Estimates, from a fitted model

For each compound: ML-estimated highest phonon frequency [cm⁻¹]; ML-estimated bulk modulus [gigapascals]; ML-estimated volume per atom [Å³]
LiLu(SO4)2 (C2/m, #12), 1200 63 12.17
Ti0.88Ce0.12SiO4, 1100 135 11.71
RhH2 (rhodium dihydride), 1200 165 6.83
K3PrBr6, 180 14.1 36.3
MgCa2SO6, 1100 107 11.53
CrCu(TaS3)2, 430 69 18.43
Co2.2Rh0.8O4, 640 185 10.21
Tm2Ti2S7, 390 78 20.0
Sn2Te2SSe5, 300 30.4 27.2
SrTaS3 (C2/m, #12), 390 63 21.9
CeSeI, 190 35.3 32.7
Cs2KCrO6N6, 1700 23.6 17.52
Hg(GaH4)2, 2100 9.7 14.35
LiNRb2, 640 16.9 28.7
CaBSmO4, 1300 117 12.87
Sc5P3, 370 99 18.88